# Machine-learning estimates for known or invented materials (not first-principles results)

Within ML-r2SCAN meta-GGA, Co2TiSi [Pnma] is found to have a plasma frequency of 1.79 eV.